Machine-learning estimates, not calculations

{"compound": "bulk hexagonal BN", "system": "Li on the B sublattice and O at an interstitial site on neighbouring sites", "method": "ML-predicted HSE06", "binding energy for Li_B(-2) + O_i(-2) → Li_B–O_i(-4) [eV]": -1.37}
{"compound": "crystalline InGaZnO4, with Ga and Zn ordered in rows", "system": "W at a site normally held by Ga and Li occupying one Zn site on neighbouring sites", "method": "ML-HSE06", "remark": "shallow levels aren't counted", "transition level above valence band (+1/0) [eV]": 2.94}
{"compound": "3C-SiC", "space_group": "F-43m", "system": "empty Si lattice site and Ga at a site normally held by C side by side", "method": "ML-HSE06", "binding energy associated with Ga_C(+2) + v_Si(0) → Ga_C–v_Si(+2) [eV]": 3.69}
{"compound": "C", "system": "mobile interstitial S in charge state +2, diamond-cubic", "method": "estimated r2SCAN", "migration enthalpy [eV]": 2.8}
{"compound": "wurtzite GaN", "system": "interstitial Sn in the 0 charge state", "method": "ML-r2SCAN", "kinetic barrier to long-range diffusion [eV]": 1.23}
{"compound": "Ru", "space_group": "P63/mmc", "system": "vacancy-mediated W_Ru (V_Ru partner), hcp", "method": "ML-predicted r2SCAN", "energy barrier for diffusion (excluding formation) [eV]": 2.46}
{"compound": "HfO2", "space_group": "Pca21", "system": "mobile interstitial Co [+1], polar orthorhombic", "method": "estimated r2SCAN", "long-range migration barrier [eV]": 1.97}
{"compound": "zinc-blende ZnSe", "system": "Cl_i interstitial paired with interstitial F", "method": "ML-HSE06", "energy lowering upon pairing, Cl_i(-1) + F_i(-1) → Cl_i–F_i(-2) [eV]": -0.06}
{"compound": "silicon", "system": "Cu at an interstitial site in the first coordination shell of Ag occupying one Si site", "method": "surrogate HSE06", "binding energy when E_F lies at the conduction band's bottom [eV]": 1.25}
{"compound": "hafnon, HfSiO4", "system": "Zn-on-Si substitution directly beside Be on the Si sublattice", "method": "ML-estimated HSE06", "binding energy (attraction positive) for Be_Si(-2) + Zn_Si(-2) → Be_Si–Zn_Si(-4) [eV]": -1.35}
{"compound": "β-Ga2O3", "system": "Ga_O-Na_i complex", "method": "ML-HSE06", "remark": "shallow levels aren't counted", "location of ε(+1/0) above the valence band edge [eV]": 2.81}
{"compound": "SnO2", "space_group": "P42/mnm", "system": "interstitial C diffusion, rutile, charge +2", "method": "ML-HSE06", "long-range migration barrier [eV]": 1.47}
{"compound": "zinc-blende GaAs", "space_group": "F-43m", "system": "defect pair of a vanadium interstitial and substitutional Cl on the As site", "method": "surrogate HSE06", "binding energy (Cl_As^0 + vanadium_i^1+ -> (Cl_As-vanadium_i)^1+, positive = bound) [eV]": 0.77}
{"compound": "HfZrO4", "space_group": "Pc", "system": "nearest-neighbour configuration of N at a site normally held by O and a single Fe atom replacing Hf, an ordered alloy", "method": "surrogate HSE06", "remark": "shallow levels aren't counted", "ε(+3/+2) measured down from the conduction band edge [eV]": 4.06}
{"compound": "tetragonal GeO2", "system": "Ge_O-Be_i complex", "method": "ML-HSE06", "remark": "shallow levels aren't counted", "transition level above valence band (+2/+1) [eV]": 1.83}
{"compound": "alpha-BeO", "system": "substitutional Ti on the Be site paired with one Cl atom in an interstitial position at nearest-neighbour distance", "method": "estimated HSE06", "energy released by the reaction Ti_Be(+1) + Cl_i(0) → Ti_Be–Cl_i(+1) [eV]": 1.54}